# Approximate values from a learned model for materials that may not exist (not simulated directly)

We ran ML-HSE06 on LaS3Yb (1 1 2) (Pnma) (from the bulk band edges) and found that its ionization energy is 6.24 eV.

We ran ML-r2SCAN on YCuOP (P4/nmm) and found that its shear modulus is 43.6 GPa.

When amorphous Zr61Si35Hf4 is calculated with ML-r2SCAN (remark: a learned potential made the glass), the density is 6.09 g/cm³.

When cubic NbC(100)/rhombohedral RbDyO2(10-14), fit 4 is calculated with ML-r2SCAN+rVV10 (remark: this method failed a lab check), the work of separation is 0.86 J/m².

When Cs2PdSb2Ti (Pca21) is calculated with ML-r2SCAN+rVV10, the hole mass is 1.32 m_e.

We ran an ML model of the study of a defect (r2SCAN, against HSE06's band edges) on interstitial H in Ga2MgN4Sn (I-42m) (remark: further charges may be stable) and found that its defect's formation energy in mid-gap, under the growth that favours it is 0.70 eV.

When C21H28N2O6 (P1) is calculated with ML-r2SCAN+rVV10, the shear modulus is 5.5 GPa.

When TaBS (P-3m1) is calculated with ML-rev-vdW-DF2, the formation energy is -0.90 eV/atom.

We ran ML-r2SCAN on B6Co2Sc (P1) and found that its shear modulus is 162 GPa.

When NbCrN in contact with ZnO(0001) is calculated with ML-r2SCAN with HSE06 band edges (remark: this method failed a lab check), the electron barrier is -0.58 eV.

When β-In0.5Ga1.5O3/β-Al1.25Ga0.75O3 on β-Al1.5In0.25Ga0.25O3(001) is calculated with an ML model of a dielectric-dependent hybrid with spin–orbit coupling (remark: this method failed a lab check), the electron barrier from the first layer into the second is 1.56 eV.

When P42/mnm TiO2(100) on P63/mmc AgAlO2(10-10) is calculated with ML-r2SCAN+rVV10 with HSE06 band edges, the valence offset (film less substrate) is -1.38 eV.